amorphous Ge50S29Te21 by ML-r²SCAN+rVV10 (remark: a learned potential made the glass) → formation energy -0.06 eV/atom